Estimated by a model fitted to DFT

ML-predicted r2SCAN+rVV10 predicts that a film of Ag(001) on CaWO4(001) (remark: this method failed a lab check: a work of adhesion's change between two substrates) has a work of separation of 0.5 J/m².

ML-predicted r2SCAN+rVV10 predicts that orthorhombic Ag3PS4(010)/trigonal HfS2(0001) has a work of separation of 0.3 J/m².

ML-predicted r2SCAN+rVV10 gives Zr(0001) on TiC(001) (rock salt structure) (remark: this method has passed no lab check, and failed one on pairs that react) a work of separation of 3.6 J/m².

ML-predicted r2SCAN+rVV10 predicts that cubic CsHgF3(110)/cubic Si(100) has a work of separation of 2 J/m².

ML-predicted r2SCAN+rVV10 predicts that cubic V3Si(100)/hexagonal Zr(10-10) has a work of separation of 4.1 J/m².

ML-predicted r2SCAN+rVV10 predicts that cubic ScPd3(100)/cubic LaTe(100) has a work of separation of 2.4 J/m².

ML-predicted r2SCAN+rVV10 gives hexagonal WC(10-10)/hexagonal LaCu2(10-10) a work of separation of 3.8 J/m².

ML-predicted r2SCAN+rVV10 predicts that hexagonal Ru(0001)/cubic AlP(111)A (remark: this method failed a lab check: work of separation) has a work of separation of 2.8 J/m².

ML-predicted r2SCAN+rVV10 gives Pmmn Cu3Sn(001) on R-3m Ge4As2Te7(0001) (remark: this method failed a lab check: work of separation) a work of separation of 0.5 J/m².

ML-predicted r2SCAN+rVV10 gives P42/nmc ZrO2(101) on Cmcm CaSO4(001) a work of separation of 0.8 J/m².

ML-predicted r2SCAN+rVV10 gives rhombohedral YOF(0001)/hexagonal ScAl3C3(0001) a work of separation of 1.1 J/m².

ML-predicted r2SCAN+rVV10 gives cubic ScPt3(100)/orthorhombic Pt3Ge2(001) a work of separation of 3 J/m².

ML-predicted r2SCAN+rVV10 gives cubic HfW2(111)/trigonal Ti6O(10-10) a work of separation of 5.3 J/m².

ML-predicted r2SCAN+rVV10 predicts that Pm-3n V3Si(100) on P4/mmm Ba2Nb5O9(001) has a work of separation of 2.1 J/m².

ML-predicted r2SCAN+rVV10 predicts that P63/mmc Os(0001) on P63mc ZnO(11-20) (remark: this method failed a lab check: work of separation) has a work of separation of 2 J/m².

ML-predicted r2SCAN+rVV10 predicts that hexagonal MoN(11-20)/orthorhombic FeP2(010) (remark: this method failed a lab check: work of separation) has a work of separation of 2.8 J/m².